Estimates from a network trained on simulations for real and hypothetical materials (not simulated directly):

Zn0.875Mg0.125Se/Si0.28125Ge0.71875 on Si0.875Ge0.125(110) by ML-HSE06 with spin–orbit coupling (remark: this method failed a lab check) → electron barrier from the first layer into the second -0.12 eV
GaAsSb (18.75% Sb)–AlAs heterointerface, coherently strained to (001)-oriented InP by ML-HSE06 with spin–orbit coupling (remark: this method failed a lab check) → electron barrier from the first layer into the second 0.35 eV
InAsSb (93.75% Sb)–AlSb heterointerface, coherently strained to (001)-oriented In$_{0.625}$Ga$_{0.375}$Sb by ML-HSE06 with spin–orbit coupling (remark: this method failed a lab check) → electron barrier from the first layer into the second 0.75 eV
InGaP (75% In)–InAlAs (87.5% In) heterointerface, coherently strained to (001)-oriented AlAs$_{0.25}$Sb$_{0.75}$ by ML-HSE06 with spin–orbit coupling (remark: this method failed a lab check) → electron barrier from the first layer into the second -0.30 eV
In$_{0.125}$Al$_{0.6875}$Ga$_{0.1875}$N–AlGaN (62.5% Al) heterointerface, coherently strained to (10$\bar{1}$0)-oriented AlN by ML-HSE06 with spin–orbit coupling (remark: this method failed a lab check) → electron barrier from the first layer into the second 0.42 eV
In0.1875Al0.1875Ga0.625As/In0.6875Al0.3125As on InP(001) by ML-HSE06 with spin–orbit coupling (remark: this method failed a lab check) → electron barrier from the first layer into the second -0.03 eV
AlGaAs (56.25% Al)–CdSeTe (18.75% Te) heterointerface, coherently strained to (001)-oriented Al$_{0.3125}$Ga$_{0.6875}$Sb by ML-HSE06 with spin–orbit coupling (remark: this method failed a lab check) → electron barrier from the first layer into the second -0.46 eV
InAsP (62.5% P)–InGaAs (75% In) heterointerface, coherently strained to (001)-oriented GaP by ML-HSE06 with spin–orbit coupling (remark: this method failed a lab check) → electron barrier from the first layer into the second -0.12 eV
AlGaAs (12.5% Al)–InGaP (62.5% In) heterointerface, coherently strained to (110)-oriented Al$_{0.9375}$Ga$_{0.0625}$As by ML-HSE06 with spin–orbit coupling (remark: this method failed a lab check) → electron barrier from the first layer into the second 0.00 eV
AlGaP (25% Al)–InGaAs (56.25% In) heterointerface, coherently strained to (110)-oriented GaAs by ML-HSE06 with spin–orbit coupling (remark: this method failed a lab check) → electron barrier from the first layer into the second -0.44 eV
GaAs–Al$_{0.1875}$Ga$_{0.8125}$As$_{0.625}$P$_{0.375}$ heterointerface, coherently strained to (001)-oriented AlP by ML-HSE06 with spin–orbit coupling (remark: this method failed a lab check) → electron barrier from the first layer into the second 0.03 eV
Si0.34375Ge0.65625/Ge0.96875Sn0.03125 on GaAs(001) by ML-HSE06 with spin–orbit coupling (remark: this method failed a lab check) → electron barrier from the first layer into the second 0.09 eV